formula & symmetry & method & remark & predicted band gap [eV] \\
\hline
Bi2InO2S2Cl & I4mm, #107 & ML-HSE06 hybrid DFT & - & 1.63 \\
Sr2ZnUO6 & P21, #4 & ML-GW (G0W0@r²SCAN) & - & 4.16 \\
Al31MoTe16Se32 & Cmc21, #36 & ML-HSE06 hybrid DFT & - & 1.86 \\
Gd2Sc2AtS4I3 & P21/m, #11 & ML-HSE06 hybrid DFT & - & 2.52 \\
SrHfSiO5 & C2/c, #15 & ML-G0W0 with spin-orbit coupling & - & 7.46 \\
CoThN2 & P3m1, #156 & ML-HSE06 hybrid DFT & - & 1.37 \\
Hf5P2Se4 & R-3m, #166 & ML-HSE06 hybrid DFT & - & 0.00 \\
NaCuSe2 & C2 & ML-HSE06 hybrid DFT & - & 0.91 \\
Ca2BeTe3 & Imm2, #44 & ML-HSE06 hybrid DFT & - & 1.93 \\
Mn3InSbTe3S3 & P63/mcm & ML-HSE06 hybrid DFT & - & 0.04 \\
Cs2Tm2Tl5InS8 & C2, #5 & an ML model of an optimally tuned hybrid with spin-orbit coupling & 4f levels left out & 2.46 \\
Ag2IrCu & Cmcm & ML-HSE06 hybrid DFT & - & 0.00 \\
Se3S9N8O56 & I4/m, #87 & ML-HSE06 hybrid DFT & - & 3.69 \\
Be32TeSe25S6 & R-3m, #166 & ML-HSE06 hybrid DFT & - & 2.80 \\
C32H34N4O6 & P-1, #2 & ML-HSE06 hybrid DFT & - & 3.19 \\
CaTiTeO6 & P312, #149 & ML-HSE06 hybrid DFT & - & 4.29 \\